Q: What does ML-DFT-r2SCAN give for Sb3O3(BO3) in P2_1, monoclinic?
A: The hole effective mass is 2.69 m0.

Task: estimate the ML-DFT-r2SCAN result for CuPd7Pt3Rh in P-3m1, trigonal.
Answer: enthalpy of formation -0.01 eV/atom

Q: What does ML-DFT-HSE06 give for BaScIO6 in P312?
A: The predicted VBM–CBM gap is 4.30 eV.

Task: estimate the ML-r²SCAN+rVV10 result for P-6m2 WN(0001) on I41/amd TiO2(101), fit 3 (remark: this method failed a lab check).
Answer: W_sep 2.34 J/m²

Q: What does ML-r²SCAN+rVV10 give for monolayer HfS2 on NiTe2?
A: The unrelaxed W_sep is 0.28 J/m².

Q: What does ML-DFT-r2SCAN give for Nb4Al2C (111) in Fd-3m, cubic?
A: The WF is 4.17 eV.

Task: estimate the ML-r²SCAN+rVV10 result for amorphous Mo35Hf32Ta22Nb11 oxide (remark: a learned potential made the glass).
Answer: formation energy per atom -2.93 eV/atom

Q: What does ML-DFT-r2SCAN give for SeB12C2 in P1, triclinic?
A: The r2SCAN high-frequency relative permittivity is 7.19.

Task: estimate the ML-DFT-r2SCAN result for glassy CoMoB (atomic ratio Co:Mo:B = 49:10:41) (remark: a learned potential made the glass).
Answer: formation energy per atom -0.04 eV/atom

Q: What does ML-r²SCAN+rVV10 give for amorphous Sn58Al23Ti19 oxide (remark: a learned potential made the glass)?
A: The Young's modulus (Y) is 137 GPa.

Task: estimate the ML-DFT-r2SCAN result for the neutral Sn vacancy (VSn) in Ca2Sn12Mn7 in P-6, hexagonal (μ_Sn at the Sn-rich limit).
Answer: defect formation enthalpy ΔHf 0.42 eV

Task: estimate the ML-r²SCAN with HSE06's shift result for amorphous Mo74Si17Zr9 oxynitride with 6% N (remark: a learned potential made the glass; this method failed a lab check).
Answer: predicted Tauc gap energy ET 3.82 eV

Task: estimate the ML-DFT-r2SCAN result for the dilute limit of P doping in Pt in Fm-3m, cubic.
Answer: ΔH_sol (elemental solute reference) 0.37 eV

Task: estimate the ML-DFT-r2SCAN result for Ba2Au7Ga in P-4m2, tetragonal.
Answer: predicted VBM–CBM gap 0.00 eV

Task: estimate the ML-DFT-r2SCAN result for HgInAl4As5Se in Pmc2_1, orthorhombic.
Answer: shear modulus of elasticity 33.7 GPa

Q: What does ML-r²SCAN+rVV10 give for the (101) surface of MnZn2Po4 in Pnma?
A: The ionization potential is 4.77 eV.